a-SrSiTaON (28.2 at.% Sr, 15 at.% Si, 2.3 at.% Ta, 36 at.% O and 18.6 at.% N) by ML-r²SCAN (remark: a learned potential made the glass) -> predicted bandgap with tail states 2.44 eV
Ba$_{12}$ScMg$_{45}$ [#166] by ML-r²SCAN -> predicted band gap E$_g$ 0.00 eV
Ca2VB10 [Pbam] by ML-r²SCAN -> enthalpy of formation -0.46 eV atom⁻¹
CaMgSe$_2$ [#160] by ML-r2SCANh -> electronic part of the relative permittivity (ε$_{el}$) 4.98
CsHg$_4$O$_2$N$_2$H$_3$S [#12] by ML-r²SCAN (remark: without LO-TO splitting) -> top zone-centre optical mode 3397 cm⁻¹
Na$_2$Ti$_2$Tc$_2$Se$_9$ [#60] by ML-r²SCAN -> predicted band gap E$_g$ 0.84 eV
Sr$_2$Cu$_3$VO$_5$ [#63] by ML-r2SCAN+U -> bulk modulus B 99 GPa
La$_3$Pt$_4$Zn$_7$ (10$\bar{1}$) [#12] by ML-r2SCAN+rVV10 -> work function Φ 3.49 eV
film of Fm$\bar{3}$m ZrN(100) on P6$_3$/mmc AgAlO$_2$(10$\bar{1}$0) by ML-r2SCAN+rVV10 with HSE06 band edges (remark: this method failed a lab check) -> n-type Schottky barrier height 0.57 eV
EuErHfMgO6 [P2] by ML-r²SCAN (remark: without LO-TO splitting) -> top zone-centre optical mode 689 cm⁻¹
a-Te-Ag (9 at.% Ag, balance Te) by ML-r2SCAN+rVV10 (remark: a learned potential made the glass) -> gravimetric density 6.16 g cm⁻³
RbLi2Au4 [P4/mmm] by ML-r²SCAN -> modulus of rigidity (G) 17.5 GPa
amorphous germanium silicon oxide (Ge$_{0.72}$Si$_{0.28}$O$_2$) by ML-r²SCAN (remark: a learned potential made the glass) -> static k value 5.02
single-layer Bi$_2$Te$_3$ on an In(001) electrode by ML-r2SCAN+rVV10 with HSE06 band edges (remark: this method failed a lab check) -> n-type Schottky barrier height -0.75 eV
amorphous Si75Sb18Al7 oxide by ML-r2SCAN+rVV10 (remark: a learned potential made the glass) -> Young modulus 65 GPa
PtO2N2 [R-3m], Cl on O's site by ML-HSE (remark: further charges may be stable) -> ε(+/0) − E$_v$ 1.69 eV